Machine-learning estimates, not calculations

| Crystal | Theory | Remark | Work of separation [J/m²] |
|---|---|---|---|
| P-3m1 Sb2Te(0001) deposited on F-43m InAs(111)A | ML-r²SCAN+rVV10 | this method failed a lab check: work of separation | 0.41 |
| I4/mcm Cr5B3(101) deposited on P-3m1 Ta2C(01-11) | ML-r²SCAN+rVV10 | - | 5.16 |
| P2_1/c Pd7Se2(001) deposited on P4/nmm CaHCl(001) | ML-r²SCAN+rVV10 | this method failed a lab check: work of separation | 0.46 |
| I4/mcm TlInSe2(110) deposited on Cc Ga2Se3(010) | ML-r²SCAN+rVV10 | - | 0.89 |